## Ba2SrAl2P4 (C2/m)
ML-r²SCAN and r²SCAN+rVV10 results
ion-clamped dielectric constant: 8

## TiSrBaSiP4 (P-1, #2)
ML-r²SCAN results
high-frequency dielectric constant ε∞ (r2SCAN): 9

## InCu2BS4 (I-4, #82)
ML-HSE results
ion-clamped dielectric constant: 6.7

## Sn2O3 (R-3)
ML-r²SCAN results
high-frequency dielectric constant ε∞ (r2SCAN): 4.4